Compound	Space group	Functional	Interband imaginary permittivity ε″ at 0.75 eV
monoclinic Sc₃OS	P2₁/m	ML-r²SCAN	28.0
rhombohedral Sc₃AgZn₈	R3m	ML-r²SCAN	66
Ba3Li2ZnRu12	P31m	ML-r²SCAN	54
hexagonal Nb₄GeTe₄Se₄	P6̄m2	ML-r²SCAN+rVV10	5.9